Surrogate-model predictions

Q: What does ML-predicted r2SCAN+rVV10 give for Ga(010) on SiC(10−10) (4H structure) (remark: this method failed its lab check)?
A: The work of interfacial separation per unit area is 2.88 J m-2.

Q: What does ML-predicted r2SCAN+rVV10 give for Ir(111) (Fm-3m) deposited on Rb2O(110) (Fm-3m) (remark: this method failed a lab check: work of separation)?
A: The interface separation energy is 1.03 J m-2.

Task: estimate the ML-predicted r2SCAN+rVV10 result for NiMnSb(111) (F-43m) deposited on YbHg(110) (Pm-3m).
Answer: interface separation energy 2.18 J m-2

Task: estimate the ML-predicted r2SCAN+rVV10 result for Pm-3m MgPd(111) on Fd-3m YRh2(100).
Answer: interface separation energy 2.94 J m-2

Q: What does ML-predicted r2SCAN+rVV10 give for C2/m HgCdO2(010) on Pnma SrZnO2(001)?
A: The interface separation energy is 1.46 J m-2.

Q: What does ML-predicted r2SCAN+rVV10 give for TiAl(001) (P4/mmm) deposited on MoN(11-20) (P6_3mc)?
A: The interface separation energy is 5.06 J m-2.

Task: estimate the ML-predicted r2SCAN+rVV10 result for Mo2C(010) (Pbcn) deposited on Pd(100) (Fm-3m).
Answer: interface separation energy 4.4 J m-2

Q: What does ML-predicted r2SCAN+rVV10 give for TiO2(100) (rutile structure) covered by Pd(111) (remark: this method failed a lab check: a work of adhesion's change between two substrates)?
A: The work of interfacial separation per unit area is 0.87 J m-2.

Task: estimate the ML-predicted r2SCAN+rVV10 result for TaN(10-11) (P-6m2) deposited on Li(110) (Im-3m).
Answer: interface separation energy 1.99 J m-2

Q: What does ML-predicted r2SCAN+rVV10 give for NbAs2(20-1) (C2/m) deposited on PtTe2(0001) (P-3m1)?
A: The interface separation energy is 0.73 J m-2.

Q: What does ML-predicted r2SCAN+rVV10 give for TiW(100) (Fd-3m) [bcc (100)] deposited on CaCd2P2(0001) (P-3m1) (remark: this method failed a lab check: work of separation)?
A: The interface separation energy is 2.15 J m-2.

Task: estimate the ML-predicted r2SCAN+rVV10 result for W5Si3(100) (I4/mcm) deposited on NbAs(001) (I4_1md).
Answer: interface separation energy 4.37 J m-2

Q: What does ML-predicted r2SCAN+rVV10 give for ErSb(100) (Fm-3m) deposited on Cu2GeS3(010) (Cc) (remark: this method failed a lab check: work of separation)?
A: The interface separation energy is 0.91 J m-2.

Task: estimate the ML-predicted r2SCAN+rVV10 result for Cr3C2(100) (Pnma) deposited on TaIr3(100) (Pm-3m).
Answer: interface separation energy 5.86 J m-2

Task: estimate the ML-predicted r2SCAN+rVV10 result for Fm-3m TaN(100) on P63/mmc Os(0001).
Answer: interface separation energy 4.32 J m-2

Q: What does ML-predicted r2SCAN+rVV10 give for Tb(0001) (P6_3/mmc) deposited on Pr2O2S(0001) (P-3m1) (remark: this method failed a lab check: work of separation)?
A: The interface separation energy is 1.95 J m-2.

Q: What does ML-predicted r2SCAN+rVV10 give for Ta2GaC(0001) (P6_3/mmc) deposited on CoGe(100) (C2/m)?
A: The interface separation energy is 4.19 J m-2.

Task: estimate the ML-predicted r2SCAN+rVV10 result for RuO2(110) (P4_2/mnm) deposited on RuSb2(010) (Pnnm) (remark: this method failed a lab check: work of separation).
Answer: interface separation energy 1.55 J m-2

Q: What does ML-predicted r2SCAN+rVV10 give for Nb3Au(111) (Pm-3n) deposited on NbGa3(001) (I4/mmm)?
A: The interface separation energy is 3.41 J m-2.

Task: estimate the ML-predicted r2SCAN+rVV10 result for P-3m1 Ti2O(0001) on R-3 CrGeTe3(0001) (remark: this method failed a lab check: work of separation).
Answer: interface separation energy 2.2 J m-2

Q: What does ML-predicted r2SCAN+rVV10 give for PdTe(0001) (P6_3/mmc) deposited on RbLaSe2(11-20) (R-3m) (remark: this method failed a lab check: work of separation)?
A: The interface separation energy is 0.83 J m-2.

Q: What does ML-predicted r2SCAN+rVV10 give for ZrW2(110) (Fd-3m) deposited on MoO2(100) (P4_2/mnm)?
A: The interface separation energy is 3.51 J m-2.

Task: estimate the ML-predicted r2SCAN+rVV10 result for ScSe(100) (Fm-3m) deposited on ZnSb(100) (Pbca) (remark: this method failed a lab check: work of separation).
Answer: interface separation energy 0.78 J m-2

Q: What does ML-predicted r2SCAN+rVV10 give for TiSi2(010) (Fddd) deposited on TiIr3(111) (Pm-3m)?
A: The interface separation energy is 4.57 J m-2.